Machine-learning estimates, not calculations

formula & space group & case & method & result \\
\hline
rock-salt MgO & - & interstitial Mn atom directly beside K substituting for Mg & ML-estimated HSE06 & association energy for K_Mg(-1) + Mn_i(+2) → K_Mg–Mn_i(+1) 1.09 eV \\
tetragonal SnO & - & 1NN complex of Al occupying one Sn site with Na on the Sn sublattice & ML-predicted HSE06 & charge-conserving binding energy for Al_Sn(-1) + Na_Sn(-1) → Al_Sn–Na_Sn(-2) -0.12 eV \\
4H-SiC & - & Ni on Si's site next to S on C's site & ML-estimated HSE06 & binding energy of the pair in charge state 0 2.82 eV \\
sapphire (Al2O3) & - & Li atom at an interstitial site beside Si on the Al site & ML-predicted HSE06 & binding energy (positive if they attract) (Si_Al(-1) + Li_i(-1) → Si_Al–Li_i(-2)) 2.24 eV \\
monoclinic hafnium oxide & P2$_{1}$/c, No. 14 & hydrogen interstitial defect neighboring a vanadium interstitial defect & surrogate HSE06 hybrid DFT & pairing energy (H$_{\mathrm{i}}$ (q = +1) + vanadium$_{\mathrm{i}}$ (q = +2) -> (H$_{\mathrm{i}}$–vanadium$_{\mathrm{i}}$) (q = +3), positive means attraction) -0.34 eV \\
zinc-blende CdTe & F-43m & O substituting for Te next to the As-on-Te substitution & estimated HSE06 & equilibrium binding energy at mid-gap 0.1 eV \\
β-Ga2O3 & - & Ga at an interstitial site paired with the Y_Ga substitutional defect at nearest-neighbour distance & estimated HSE06 & binding energy (positive if they attract) (Y_Ga(0) + Ga_i(+1) → Y_Ga–Ga_i(+1)) 0.23 eV \\
wurtzite GaN & - & nearest-neighbor pair of hafnium on the gallium site and a beryllium atom occupying a gallium site & estimated HSE06 & charge-conserving binding energy for Be_Ga(-1) + Hf_Ga(+1) → Be_Ga–Hf_Ga(0) 0.59 eV \\
monoclinic ZrO2 & - & Zr at an interstitial site paired with the H_i defect at nearest-neighbour distance & surrogate HSE06 & binding energy of the +1 complex 1.35 eV \\
low quartz (SiO$_2$) & - & defect pair of substitutional S on the O site and vanadium in an interstitial position & ML-estimated HSE06 & E$_b$ for S$_{\mathrm{O}}^{0}$ + vanadium$_{\mathrm{i}}^{1-}$ → (S$_{\mathrm{O}}$-vanadium$_{\mathrm{i}}$)$^{1-}$ (energy released on pairing) 0.82 eV \\
HfZrO4 & Pc & Y_Hf substitutional defect with a single Sc atom replacing Hf as its nearest neighbour, an ordered alloy & surrogate HSE06 & binding energy of the complex formed via Sc_Hf(+1) + Y_Hf(+1) → Sc_Hf–Y_Hf(+2) 0.91 eV \\
A-type lanthanum(III) oxide & - & pair made of nickel at an interstitial site and vanadium at an interstitial site & estimated HSE & binding energy (positive if they attract) (Fermi level at the conduction band's bottom) 0.4 eV \\
Si-I & - & Cl interstitial and Cr at an interstitial site on neighbouring sites & ML-predicted HSE06 & binding energy for E_F pinned at the conduction band's bottom 1.07 eV \\
wurtzite AlN & P63mc & Fe in place of one Al atom next to a V_N vacancy & estimated HSE06 & charge-conserving binding energy for Fe_Al(0) + v_N(+1) → Fe_Al–v_N(+1) 0.53 eV \\
β-Si3N4 & P63/m & Se on the N sublattice and the Ba_Si substitutional defect on neighbouring sites & ML-predicted HSE06 & binding energy (positive if they attract) (Ba_Si(0) + Se_N(+1) → Ba_Si–Se_N(+1)) 1.34 eV \\
rutile GeO2 & - & nearest-neighbor pair of a Fe interstitial and Be at a Ge site & ML-predicted HSE06 & binding energy for E_F pinned at the conduction band's bottom 1.51 eV \\
In0.5Ga0.5As, with In and Ga in alternate (001) planes (the real alloy is mostly random) & - & nearest-neighbor pair of interstitial sodium and a silicon atom occupying an indium site & ML-predicted HSE06 & binding energy (positive if they attract) (Si_In(+1) + Na_i(+1) → Si_In–Na_i(+2)) -0.4 eV \\
germanium & - & Ga_Ge-Sb_Ge complex & ML-predicted HSE06 & binding energy at E_F = mid-gap 0.44 eV \\
rhombohedral LaAlO3 & R-3c & Ta-on-La substitution and the Fe-on-La substitution on neighbouring sites & estimated HSE06 & pair binding energy for a Fermi level at mid-gap 0.67 eV \\
zinc-blende GaSb & - & complex of Br on the Sb site and a vacant Sb site & ML-HSE06 & pair binding energy (Br_Sb(+2) + v_Sb(-1) → Br_Sb–v_Sb(+1)) 0.92 eV \\
2H-WSe2 & P63/mmc & first-neighbour pair formed by a single S atom replacing Se and one Mg atom in place of a host W atom & ML-HSE06 & binding energy with pair and constituents neutral 0.53 eV \\
cuprite Cu2O & - & Ca on Cu's site next to interstitial Cl & estimated HSE06 & binding energy of the neutral pair 2.19 eV \\
BN & F-43m & S substituting for N next to Ti substituting for B & surrogate HSE06 & pair binding energy (S_N(+1) + Ti_B(-1) → S_N–Ti_B(0)) 1.42 eV \\
zinc-blende GaAs & F-43m & interstitial H next to interstitial Na & estimated HSE06 & pair binding energy (H_i(+1) + Na_i(+1) → H_i–Na_i(+2)) -0.22 eV \\
rutile SnO2 & P42/mnm & complex of a Si_O substitution and a Sn vacancy & ML-HSE06 & binding energy (positive if they attract) (Si_O(+4) + v_Sn(0) → Si_O–v_Sn(+4)) 7.49 eV \\
crystalline InGaZnO4, with Ga and Zn ordered in rows & - & nearest-neighbor pair of W on the Ga site and Lu substituting for Ga & estimated HSE06 & binding energy (positive if they attract) (between neutral defects) 0.12 eV \\
cubic Y2O3 & Ia-3 & interstitial F next to interstitial K & ML-estimated HSE06 & binding energy with pair and constituents neutral 4.77 eV \\
bulk 2H-WS2 & - & Na_W-Nb_W complex & ML-predicted HSE06 & binding energy of the pair in charge state 0 0.29 eV \\
wurtzite ZnO & - & La on Zn's site next to P on Zn's site & ML-HSE06 & binding energy associated with La_Zn(+1) + P_Zn(+1) → La_Zn–P_Zn(+2) -0.09 eV \\
bixbyite In2O3 & - & nearest-neighbour configuration of W occupying one In site and an interstitial Cl atom & ML-predicted HSE06 & binding energy in the neutral charge state -0.29 eV \\
hafnon, HfSiO4 & - & substitutional Re on the Si sublattice next to Y at a Si site & surrogate HSE06 & binding energy (positive if they attract) (Re_Si(-1) + Y_Si(-1) → Re_Si–Y_Si(-2)) -0.06 eV \\
cubic ZnTe & - & C on Te's site next to Si on Zn's site & ML-predicted HSE06 & binding energy in the neutral charge state 3.67 eV \\